Estimated by a model fitted to DFT

cubic BAs, (F(i)–C(B)) defect complex; ML-estimated HSE06; binding energy of the complex (Fermi energy at the valence band edge, positive if bound): 0.07 eV
MgO in Fm-3m, La on Mg's site next to interstitial Cl; estimated HSE06; binding energy of the complex (neutral defects, positive if bound): 3.04 eV